At the ML-r²SCAN+rVV10 level, Fr₂RuCl₆(1 1 0) in No. 12 shows a half the trace of the surface stress tensor (tensile positive) of 0.10 N/m.
At the ML-r2SCAN meta-GGA level, the (301) surface of Zr4NbP in I41md shows a half the trace of the surface stress tensor (tensile positive) of 1.82 N/m.
According to ML-r2SCAN meta-GGA, NiY₂CuO₅(0 1 1) in No. 62 has a half the trace of the surface stress tensor (tensile positive) of 0.53 N/m.
At the ML-r2SCAN meta-GGA level, the (0001) surface of EuGe3 in P63/mmc shows a half the trace of the surface stress tensor (tensile positive) of 0.40 N/m.
At the ML-r2SCAN meta-GGA level, the (001) surface of N2Co in Cmcm shows a half the trace of the surface stress tensor (tensile positive) of 0.60 N/m.
According to ML-r²SCAN+rVV10, BaCa₃S₄(2 0 1) in No. 65 has a half the trace of the surface stress tensor (tensile positive) of 1.00 N/m.
According to ML-r2SCAN meta-GGA, K₃SnS₂(1 1 2) in No. 71 has a half the trace of the surface stress tensor (tensile positive) of 0.21 N/m.
According to ML-r2SCAN meta-GGA, the (11-2) surface of Cr3Ni3Pd in C2/m has a half the trace of the surface stress tensor (tensile positive) of 1.20 N/m.
According to ML-r2SCAN meta-GGA, the (001) surface of TbMnGe in P4/nmm has a half the trace of the surface stress tensor (tensile positive) of 1.41 N/m.
At the ML-r2SCAN meta-GGA level, Mn₅Ga₃C(101̄2) in No. 193 shows a half the trace of the surface stress tensor (tensile positive) of 1.34 N/m.
According to ML-r2SCAN meta-GGA, Al₂SrO₄(1 2 0) in No. 40 has a half the trace of the surface stress tensor (tensile positive) of -0.15 N/m.
According to ML-r2SCAN meta-GGA, NiBe₃O₄(1 0 2) in No. 121 has a half the trace of the surface stress tensor (tensile positive) of 0.86 N/m.
According to ML-r2SCAN meta-GGA, the (111) surface of SrVN2 in P2/c has a half the trace of the surface stress tensor (tensile positive) of 0.45 N/m.
At the ML-r2SCAN meta-GGA level, K₂YGaO₄(101̄0) in No. 164 shows a half the trace of the surface stress tensor (tensile positive) of 0.45 N/m.
According to ML-r2SCAN meta-GGA, MgNi₃Ge₂(101̄0) in No. 194 has a half the trace of the surface stress tensor (tensile positive) of 2.21 N/m.
At the ML-r2SCAN meta-GGA level, the (301) surface of Sn10Se9S3 in P2/m shows a half the trace of the surface stress tensor (tensile positive) of 0.18 N/m.
At the ML-r2SCAN meta-GGA level, HfSnO₄(1 1 0) in No. 88 shows a half the trace of the surface stress tensor (tensile positive) of 2.04 N/m.
According to ML-r2SCAN meta-GGA, Y₂Cu₂Sn(1 0 1) in No. 71 has a half the trace of the surface stress tensor (tensile positive) of 1.01 N/m.
At the ML-r2SCAN meta-GGA level, the (312) surface of FeAl3 in C2/m shows a half the trace of the surface stress tensor (tensile positive) of 1.45 N/m.
According to ML-r2SCAN meta-GGA, MgZnS₂(1 1 0) in No. 122 has a half the trace of the surface stress tensor (tensile positive) of 0.17 N/m.
At the ML-r2SCAN meta-GGA level, Hf₃Ge(2 1 1) in No. 86 shows a half the trace of the surface stress tensor (tensile positive) of 1.36 N/m.
At the ML-r2SCAN meta-GGA level, KGaAs₂O₇(1 1̄ 0) in No. 2 shows a half the trace of the surface stress tensor (tensile positive) of 0.88 N/m.
At the ML-r2SCAN meta-GGA level, Nb₅La₄(1 1 0) in No. 92 shows a half the trace of the surface stress tensor (tensile positive) of 0.94 N/m.
At the ML-r2SCAN meta-GGA level, Ra₂MgWO₆(2 1 1) in No. 225 shows a half the trace of the surface stress tensor (tensile positive) of 0.59 N/m.
At the ML-r2SCAN meta-GGA level, SrTaRh₂(1 0 2) in No. 123 shows a half the trace of the surface stress tensor (tensile positive) of 1.75 N/m.
At the ML-r2SCAN meta-GGA level, Mg₅Ru(1 0 0) in No. 12 shows a half the trace of the surface stress tensor (tensile positive) of 1.11 N/m.
According to ML-r2SCAN meta-GGA, ZnCa₂O₃(101̄2) in No. 164 has a half the trace of the surface stress tensor (tensile positive) of 1.63 N/m.
According to ML-r2SCAN meta-GGA, Y₄As₂O(0 0 1) in No. 139 has a half the trace of the surface stress tensor (tensile positive) of 1.48 N/m.
At the ML-r2SCAN meta-GGA level, the (100) surface of Mo3Pt in Pm-3n shows a half the trace of the surface stress tensor (tensile positive) of 2.78 N/m.
At the ML-r2SCAN meta-GGA level, the (017) surface of Y6Cu2In in Immm shows a half the trace of the surface stress tensor (tensile positive) of 0.65 N/m.
At the ML-r2SCAN meta-GGA level, Ba₂Ac₆N₇(011̄5) in No. 166 shows a half the trace of the surface stress tensor (tensile positive) of 1.10 N/m.
According to ML-r2SCAN meta-GGA, the (10-10) surface of TbAuIn in P-62m has a half the trace of the surface stress tensor (tensile positive) of 1.16 N/m.